All results below come from a machine-learned surrogate that estimates what the named method would give; none is a calculation or measurement. Some random noise has been added.

Result for the lithium–oxygen complex (Li_{Si}–O_{Ge}) in zinc blende SiGe (F-43m, ordered alloy), estimated HSE06 level, binding energy (positive if they attract) (between neutral defects): about 2.87 eV.
Next is an overlayer of Sb(0001) on Ta2Si(101) with 14.3 atoms of F per square nanometre at the buried interface (remark: not checked against measurements), where estimated r²SCAN puts the work of separation at 0.24 J m-2.
Estimated r²SCAN puts the dopant segregation energy (positive if the dopant prefers the semiconductor interior to every interface site) for one In atom in place of a host Si atom at the Mg/SiGe(110) interface (remark: an idealized interface) at -1.30 eV.
The value we adopt for the estimated r²SCAN segregation energy (minimum dopant energy over interface sites minus its energy within the semiconductor) of Bi occupying one Si site in the interfacial region of Y5Sn3/Si(100) (remark: an idealized interface) is -1.1 eV.
Method: estimated HSE06; property: Eb (neutral defects, > 0 is attractive); structure: Mg on the Sc site paired with Co at an interstitial site in C-type scandium(III) oxide; value: 4.8 eV.
In the estimated r²SCAN description of B on a host lattice site sitting between the amorphous Hf0.9Si0.1O1.45N0.36 film and the SiGe(100) surface (remark: an idealized interface; a learned potential made the glass), the interfacial dopant segregation energy is -0.28 eV.
Using estimated r²SCAN, we find that the relaxed work of separation for an overlayer of Cu(001) on Sr-terminated SrMoO3(001) with 1.4e15 atoms/cm² of Si at the buried interface (remark: not checked against measurements) is 0.8 J m-2.
As for the Cl interstitial sitting between the Ti2Cu3 film and the Si(110) surface (remark: an idealized interface), the dopant segregation energy (positive if the dopant prefers the semiconductor interior to every interface site) with estimated r²SCAN comes out at -4.19 eV.
The table lists the estimated r²SCAN interfacial segregation energy (energy at the preferred interface site, taking the semiconductor interior as zero) for one Au atom in an interstitial position at the interface between Cr and SiGe(100) (remark: an idealized interface) as about -1.83 eV.
